Surrogate-model predictions (not first-principles results):

Task: estimate the ML-r2SCAN+U+rVV10 result for monoclinic MnSe2O5 (C2/c, #15) (remark: without LO-TO splitting).
Answer: highest-frequency Γ mode without LO–TO splitting 859 cm-1